A fitted model's guesses for real and hypothetical materials (not simulated directly).

Calculations on monoclinic YZnIrRu (space group Pm) with ML-DFT-r2SCAN yield an E_ZPE of 26.2 meV atom⁻¹.
With ML-DFT-r2SCAN, we obtain for tetragonal Nb2InFeSi9Ni6 (space group P4/mmm) a percentage of solar radiation absorbed by an opaque slab of 46.1 %.
With ML-DFT-r2SCAN, we obtain for tetragonal Sr2Pd3Sn4Ge (space group P-4m2) a D(EF) of 0.398 per eV per atom.
Calculations on Cr on Li's site in Li10Sc5Al3In2S20 (space group P21) with ML-r²SCAN with HSE06 band edges (remark: further charges may be stable) yield a (1+/0) donor level below the conduction band of 1.15 eV.